YWIrO6 [P-31c], T/K = 300 / ML-r2SCAN+U / median lifetime (heat carriers): 14 ps
Rb3FBr2 [P-3m1] / ML-r2SCAN+rVV10 / estimated least direct gap with spin-orbit coupling: 4.7 eV
Rb3Hf4Mg3 [P-4m2] / ML-r²SCAN / universal anisotropy index: 1.5
Ca4SnSe5 [I4] / ML-r2SCAN+rVV10 and r2SCAN / strongest infrared line: 161 cm-1